## Cs3V2Cl9 (P63/mmc)
ML-r²SCAN+U+rVV10 results
electron density of states mass: 7.9 m_e

## Co$_2$FeSi (No. 225), Vac$_\text{Fe}^{0}$
ML-DFT (r2SCAN) results
change of the net moment by a vacancy: -3.633 μB

## Cu$_2$CdGeTe$_2$Se$_2$ (No. 42), Br$_\text{Se}$
ML-hybrid DFT (HSE06) results
remark: further charges may be stable
transition level below conduction band (+1/0): 0.00 eV

## HgIr4Ge2 (R-3m)
ML-DFT (r2SCAN) results
interband ε2 (1 eV): 25.0

## Ba$_4$MgSi$_2$N$_6$ (No. 70)
ML-DFT (r2SCAN) results
birefringence: 0.078

## Pt$_3$Cu (No. 187)
ML-DFT (r2SCAN) results
interband ε2 (2 eV): 18.5

## Sr5Ga6Cu4Ni5O5 (F-43m)
ML-DFT (r2SCAN) results
reflectance (550 nm): 44.5 %

## MgAu$_8$Ga$_2$ (No. 2)
ML-DFT (r2SCAN) results
interband ε2 (5 eV): 4.72

## NdOBr(001) with a CuAlS$_2$(110) overlayer
ML-r²SCAN+rVV10 results
interface dipole: 0.17 eV

## Si$_6$Bi$_2$O (No. 225)
ML-DFT (r2SCAN) results
volume: 22.0 Å³ per atom

## Cu$_4$AuAs (No. 216)
ML-DFT (r2SCAN) results
reflectance (450 nm): 57.6 %

## BaMgCdS$_3$ (No. 31)
ML-DFT (r2SCAN) results
volume: 26.1 Å³ per atom

## RaZnSiO4 (Cmcm)
ML-DFT (r2SCAN) results
bulk over shear modulus: 3.06

## Sr$_3$V$_2$O$_7$ (No. 139)
ML-r²SCAN+U results
refractive index at 589 nm: 2.47

## Li$_2$SbNbO$_6$ (No. 149)
ML-hybrid DFT (HSE06) results
estimated band gap with spin-orbit coupling: 4.39 eV

## Sr$_3$Sc$_3$Co$_3$Ni$_3$Ge$_4$ (No. 8)
ML-DFT (r2SCAN) results
states at Fermi level: 0.485 per eV per atom